Approximate values from a learned model for possibly hypothetical materials (not calculations).

ML-HSE06 with spin–orbit coupling run on Ge/CdS heterojunction, (001) orientation, at the in-plane lattice constant of GaAs0.75P0.25 (remark: this method failed a lab check) finished: conduction band lineup (CdS measured from Ge) = -0.57 eV
ML-DFT-r2SCAN run on triclinic ordered Mg0.25Hg0.75As4 (space group No. 1) finished: modulus of rigidity = 17.9 GPa
ML-DFT-r2SCAN run on As9F (space group R3), (2-1-13) surface finished: specific surface energy = 0.14 J/m2
ML-r2SCAN with HSE06 band edges run on WB on AlN(0001) (remark: this method failed a lab check) finished: electron barrier height = 2.82 eV
ML-r2SCAN with HSE06 band edges run on interface between ScCo and O-terminated diamond(001) (remark: this method failed a lab check) finished: electron barrier height = 3.76 eV
ML-DFT-r2SCAN run on amorphous Mo68Ta32 (remark: a learned potential made the glass; the modulus is about 15% above a fully relaxed glass's) finished: elastic modulus = 160 GPa
ML-DFT-r2SCAN run on monoclinic HgCr2Se4 (space group No. 12) finished: enthalpy of formation = -0.63 eV per atom
ML-DFT-r2SCAN run on trigonal NbMn3Ga2C2 (space group No. 156) finished: modulus of rigidity = 102 GPa